Estimated by a model fitted to DFT

1. PtO₂(100) (Pnnm) covered by Mo₂N(001) (I4₁/amd): ML-r²SCAN+rVV10 (remark: this method failed a lab check: work of separation) work of separation 4.22 J/m²
2. Nb(100) (Im3̄m) covered by Cu(110) (Fm3̄m): ML-r²SCAN+rVV10 work of separation 3.81 J/m²
3. SnF₄(001) (I4/mmm) covered by ZnSe(100) (F4̄3m): ML-r²SCAN+rVV10 work of separation 0.5 J/m²
4. V-terminated SrVO₃(001) (cubic perovskite structure)/Ir(111) interface: ML-r²SCAN+rVV10 (remark: this method has passed no lab check, and failed one on pairs that react) work of separation 1.76 J/m²
5. VFeSb(110) (F4̄3m) covered by Au(100) (Fm3̄m): ML-r²SCAN+rVV10 (remark: this method failed a lab check: work of separation) work of separation 2.67 J/m²
6. Li₂Te(111) (Fm3̄m) covered by TaSi₂(0001) (P6₄22): ML-r²SCAN+rVV10 (remark: this method failed a lab check: work of separation) work of separation 1.27 J/m²
7. NiSi(011) (MnP structure)/Be(0001) interface: ML-r²SCAN+rVV10 (remark: this method has passed no lab check, and failed one on pairs that react) work of separation 2.72 J/m²
8. Li(100) (Im3̄m) covered by TaN(101̄0) (P6̄2m): ML-r²SCAN+rVV10 work of separation 3.02 J/m²
9. NaRhO₂(101̄4) (R3̄m) covered by AgScO₂(011̄2) (R3̄m): ML-r²SCAN+rVV10 work of separation 2.01 J/m²
10. P4/mbm V3B2(201) on Pnma YScO3(100): ML-r²SCAN+rVV10 (remark: this method failed a lab check: work of separation) work of separation 2.45 J/m²
11. P63/mmc Sm(0001) on P6222 TaGe2(0001): ML-r²SCAN+rVV10 work of separation 3.01 J/m²
12. RuGe(100) (P2₁3) covered by TiSe(101̄0) (P6₃/mmc): ML-r²SCAN+rVV10 (remark: this method failed a lab check: work of separation) work of separation 1.93 J/m²
13. RuB₂(210) (ruthenium diboride structure)/Pb(001) interface: ML-r²SCAN+rVV10 (remark: this method has passed no lab check, and failed one on pairs that react) work of separation 1.51 J/m²
14. Ti₅Si₃(101̄0) (P6₃/mcm) covered by VH₂(111) (Fm3̄m): ML-r²SCAN+rVV10 work of separation 3.55 J/m²
15. Bi₁₂GeO₂₀(110) (I23) covered by CuTe(001) (Pmmn): ML-r²SCAN+rVV10 (remark: this method failed a lab check: work of separation) work of separation 0.23 J/m²
16. BiPO₄(101̄0) (P3₁21) covered by SnO₂(110) (P4₂/mnm): ML-r²SCAN+rVV10 work of separation 1.29 J/m²
17. KDyS₂(101̄4) (R3̄m) covered by V₃B₂(110) (P4/mbm): ML-r²SCAN+rVV10 (remark: this method failed a lab check: work of separation) work of separation 1.98 J/m²
18. P42/nmc HfO2(100) on F-43m TiCoSb(110): ML-r²SCAN+rVV10 work of separation 1.78 J/m²
19. Pt₂Si₃(0001) (P6₃/mmc) covered by Ag(110) (Fm3̄m): ML-r²SCAN+rVV10 work of separation 1.99 J/m²
20. Ag(100) (Fm3̄m) covered by TbMg(110) (Pm3̄m): ML-r²SCAN+rVV10 work of separation 2.23 J/m²
21. Pnma Co2Si(100) on P21/m PbTi3O7(100): ML-r²SCAN+rVV10 (remark: this method failed a lab check: work of separation) work of separation 1.41 J/m²
22. OsSi(110) (P2₁3) covered by Tl₂PtCl₆(110) (Fm3̄m): ML-r²SCAN+rVV10 work of separation 0.9 J/m²
23. NbIr₃(100) (Pm3̄m) covered by YSi(111) (Cmcm): ML-r²SCAN+rVV10 work of separation 4.72 J/m²
24. FeGa₃(101) (P4₂/mnm) covered by Ti₃SiC₂(101̄2) (P6₃/mmc): ML-r²SCAN+rVV10 (remark: this method failed a lab check: work of separation) work of separation 2.64 J/m²